body-centered cubic W, dilute solid solution of yttrium
functional: ML-r²SCAN
heat of solution from its element: 2.5 eV

RuCuAl2 in Cmme
functional: ML-r²SCAN
predicted band gap: 0.0 eV